Machine-learning estimates, not calculations

ML-estimated r²SCAN+rVV10 predicts that Pm-3m Ni3Si(100) on Immm V3B4(001) has a work of separation of 5.16 J m⁻². ML-estimated r²SCAN+rVV10 gives Ir(111) on GeO2(100) (rutile structure) (remark: this method failed a lab check: a work of adhesion's change between two substrates) a work of separation of 1.01 J m⁻². ML-estimated r²SCAN+rVV10 gives I4/mmm TiAl3(112) on Pmc21 AlInN2(010) [wurtzite (10-10)] (remark: this method failed a lab check: work of separation) a work of separation of 2.32 J m⁻². ML-estimated r²SCAN+rVV10 predicts that CsBr (110) covered by TaSe3 (10-1) (remark: this method failed a lab check: work of separation) has a work of separation of 0.25 J m⁻². ML-estimated r²SCAN+rVV10 gives IrGe (011) covered by NbAs (001) a work of separation of 4.13 J m⁻². ML-estimated r²SCAN+rVV10 gives FePt (101) covered by Ir (100) a work of separation of 4.82 J m⁻². ML-estimated r²SCAN+rVV10 predicts that PtAl (111) covered by V3Ge (111) has a work of separation of 4.81 J m⁻². ML-estimated r²SCAN+rVV10 predicts that GdScO3 (100) covered by Ta (110) (remark: this method failed a lab check: work of separation) has a work of separation of 2.41 J m⁻².